Learned estimates of DFT results for real and hypothetical materials (not calculations):

Ru(0001) (P6$_{3}$/mmc) grown on CaHBr(001) (P4/nmm) was studied in ML-r²SCAN+rVV10 (remark: this method failed a lab check), where its interface separation energy equals 0.5 J/m2.
monolayer PbI$_{2}$ supported on Zn(0001) was studied in ML-r²SCAN+rVV10 with HSE06 band edges (remark: this method failed a lab check), where its electron barrier height equals 0.0 eV.
Within ML-DFT-HSE06, Na3LiTa4O12 [P4mm] is found to have an estimated E$_{g}$ of 3.7 eV.
the Al1 Sb2 Se3 (0001) surface [No. 164] was studied in ML-r²SCAN+rVV10, where its WF equals 5.1 eV.
Within an ML model of the study of adsorption in HSE06+D4 (starting from r²SCAN+rVV10's structures), the Pd5 Sr6 (001) surface [No. 139] is found to have a HSE06-D4 E$_{ad}$ of O of -1.4 eV.
Cu3CoO [Pnma] was studied in ML-r²SCAN+rVV10, where its bulk elastic modulus equals 158 GPa.
Within ML-r²SCAN+rVV10, monolayer Bi$_{2}$Se$_{3}$ supported on Ti$_{2}$CCl$_{2}$ is found to have an energy per unit area to separate the interface into unrelaxed slabs of 0.2 J/m2.
β-Ga$_{2}$O$_{3}$(001) contacted by NbPtSi was studied in ML-DFT-r2SCAN, where its γ$_{int}$ equals 1.2 J/m2.
Within ML-DFT-HSE06, O8 Si3 Zr1 [No. 10] is found to have a low-frequency dielectric constant of 10.
Within ML-RPBE, the cubic erbium pyrogermanate (110) surface is found to have a DFT-RPBE adsorption energy E$_{ads}$ of O of 1.7 eV.
Within ML-r²SCAN+rVV10, monolayer HfS$_{2}$ supported on Cu(100) is found to have an energy per unit area to separate the interface into unrelaxed slabs of 1.1 J/m2.
Mn1 O6 S2 Sr1 [No. 148] was studied in ML-HSE06, on the structure from r²SCAN+U, where its clamped-ion dielectric permittivity ε(∞) equals 2.8.
Within ML-r²SCAN with hybrid band edges, a film of a-Sc$_{0.8}$Zr$_{0.2}$O$_{1.37}$N$_{0.15}$ on GaN (remark: a learned potential made the glass; this method failed a lab check) is found to have a conduction band offset (insulator minus the semiconductor) of 1.4 eV.
Cd5Co5O14 [P21/c] was studied in ML-DFT-r2SCAN, where its ΔH$_{f}$ equals -1.2 eV/atom.
Within ML-DFT-r2SCAN, the Co6 Fe2 Ge3 Sc4 (10-11) surface [No. 164] is found to have a WF of 3.4 eV.
the Mn1 Ni1 P1 (001) surface [No. 62] was studied in ML-DFT-r2SCAN, where its specific surface energy equals 1.6 J/m2.
Within ML-r²SCAN, quasi-harmonic to first order, Al6Cd9GeO20 [Fmm2] is found to have a r2SCAN-calculated average linear thermal expansivity at room temperature of 5 ppm/K.
Within ML-r²SCAN with HSE06 band edges, CdSe(000-1) contacted by NbH$_{2}$ (remark: this method failed a lab check) is found to have an electron barrier height of 0.1 eV.
Within ML-r²SCAN+rVV10 with HSE06 band edges, a KH(100) (Fm-3m)/ZnWO$_{4}$(110) (P2/c) heterostructure is found to have a valence-band edge of the film above that of the substrate of 2.9 eV.
amorphous Fe68B22Hf10 was studied in ML-DFT-r2SCAN (remark: a learned potential made the glass; the modulus is about 15% above a fully relaxed glass's), where its E-modulus equals 167 GPa.
Within ML-r²SCAN+rVV10, the Al2 Cd1 Te4 (120) surface [No. 25] is found to have a specific surface energy of 0.4 J/m2.
Within ML-DFT-HSE06, interstitial Ga in Sr3Ca3Ga4O12 [R-3c] (remark: further charges may be stable) is found to have a (0/-) level relative to the valence band maximum of 4.3 eV.
Ga3 Mg7 Mn1 Ru4 Sn1 [No. 10] was studied in ML-DFT-r2SCAN, where its bare plasma frequency ω$_{pl}$ equals 3.0 eV.
Within an ML model of a learned potential, a-SiLaON (33 at.% Si, 5.4 at.% La, 37 at.% O and 24.7 at.% N) is found to have a mass per unit volume of 3.3 g cm⁻³.